Machine-learning estimates, not calculations

{"compound": "Pd(001) on YAlO3(001) (orthorhombic perovskite structure)", "method": "ML-predicted r²SCAN+rVV10", "remark": "this method failed a lab check: a work of adhesion's change between two substrates", "W_sep [J m-2]": 1.5}
{"compound": "TeO2 (100) [P41212]/Cr2O3 (10-11) [R-3c]", "method": "ML-predicted r²SCAN+rVV10", "W_sep [J m-2]": 0.76}
{"compound": "NbN (10-10) [P-6m2]/W (110) [Pm-3n]", "method": "ML-predicted r²SCAN+rVV10", "W_sep [J m-2]": 3.98}
{"compound": "Cr3C2 (001) [Pnma]/NaCl (100) [Fm-3m]", "method": "ML-predicted r²SCAN+rVV10", "remark": "this method failed a lab check: work of separation", "W_sep [J m-2]": 0.53}
{"compound": "HoTe (100) [Fm-3m]/Cu3Sn (001) [Pmmn]", "method": "ML-predicted r²SCAN+rVV10", "W_sep [J m-2]": 1.3}
{"compound": "YGe3 (010) [Cmcm]/La (0001) [P63/mmc]", "method": "ML-predicted r²SCAN+rVV10", "W_sep [J m-2]": 2.97}
{"compound": "P63/mmc Mg(0001) on I4/mmm ZrAl3(101)", "method": "ML-predicted r²SCAN+rVV10", "W_sep [J m-2]": 1.79}
{"compound": "TlCl (100) [Pm-3m]/InI (010) [Cmcm]", "method": "ML-predicted r²SCAN+rVV10", "W_sep [J m-2]": 0.24}
{"compound": "Cd (0001) [P63/mmc]/NbRu (101) [P4/mmm]", "method": "ML-predicted r²SCAN+rVV10", "W_sep [J m-2]": 2.4}
{"compound": "Rh (111) [Fm-3m]/LiI (100) [Fm-3m]", "method": "ML-predicted r²SCAN+rVV10", "remark": "this method failed a lab check: work of separation", "W_sep [J m-2]": 0.8}
{"compound": "P-3m1 Ag2F(10-10) on P-3m1 Tm2O2S(01-11)", "method": "ML-predicted r²SCAN+rVV10", "remark": "this method failed a lab check: work of separation", "W_sep [J m-2]": 1.04}
{"compound": "P-3m1 AgScSe2(10-10) on P42/mnm TiO2(110)", "method": "ML-predicted r²SCAN+rVV10", "W_sep [J m-2]": 1.21}
{"compound": "BaNbO3 (100) [Pm-3m]/BiOCl (001) [P4/nmm]", "method": "ML-predicted r²SCAN+rVV10", "remark": "this method failed a lab check: work of separation", "W_sep [J m-2]": 1.22}
{"compound": "Fm-3m Th(111) on P6/mmm HfB2(0001)", "method": "ML-predicted r²SCAN+rVV10", "W_sep [J m-2]": 4.38}
{"compound": "Pnma IrGe(001) on Pm-3m VIr3(100)", "method": "ML-predicted r²SCAN+rVV10", "W_sep [J m-2]": 4.46}
{"compound": "PbI2 (0001) [P63mc] [4H polytype]/K2PdCl4 (100) [P4/mmm]", "method": "ML-predicted r²SCAN+rVV10", "W_sep [J m-2]": 0.13}
{"compound": "LaFeO3 (100) [Pnma]/InGaP2 (100) [P-4m2] [zincblende (110)]", "method": "ML-predicted r²SCAN+rVV10", "W_sep [J m-2]": 1.52}
{"compound": "LaSn3 (100) [Pm-3m]/Ni2Si (001) [Pnma]", "method": "ML-predicted r²SCAN+rVV10", "W_sep [J m-2]": 2.5}
{"compound": "Pm-3m SrTiO3(100) on C2/m Sc2Si2O7(110)", "method": "ML-predicted r²SCAN+rVV10", "W_sep [J m-2]": 1.33}
{"compound": "Co2Al9 (101) [P21/c]/ZnTe (110) [F-43m]", "method": "ML-predicted r²SCAN+rVV10", "remark": "this method failed a lab check: work of separation", "W_sep [J m-2]": 1.06}
{"compound": "VB2 (10-11) [P6/mmm]/ZnGa2O4 (110) [Fd-3m]", "method": "ML-predicted r²SCAN+rVV10", "remark": "this method failed a lab check: work of separation", "W_sep [J m-2]": 1.54}
{"compound": "I4/mcm Fe2B(001) on I4/mmm Li2CN2(100)", "method": "ML-predicted r²SCAN+rVV10", "remark": "this method failed a lab check: work of separation", "W_sep [J m-2]": 0.81}
{"compound": "Al (001) coating on SrHfO3 (001)", "method": "ML-predicted r²SCAN+rVV10", "remark": "this method failed a lab check: a work of adhesion's change between two substrates", "W_sep [J m-2]": 1.35}
{"compound": "P6/mmm VB2(10-12) on P4/nmm NdSF(001)", "method": "ML-predicted r²SCAN+rVV10", "remark": "this method failed a lab check: work of separation", "W_sep [J m-2]": 1.81}